ML-r2SCAN+rVV10 gives amorphous Sn35Ge28In19Ga18 oxide (remark: a learned potential made the glass) an energy of formation of -1.78 eV atom⁻¹.
ML-r2SCAN+rVV10 gives non-crystalline Ge0.78Ba0.22O1.78 (remark: a learned potential made the glass) an energy of formation of -2.03 eV atom⁻¹.
ML-DFT (r2SCAN) gives a-Co0.38Ni0.32Si0.19B0.11 (remark: a learned potential made the glass) an energy of formation of -0.16 eV atom⁻¹.
ML-r2SCAN+rVV10 predicts that amorphous Al59Fe31Ta10 oxide (remark: a learned potential made the glass) has an energy of formation of -2.91 eV atom⁻¹.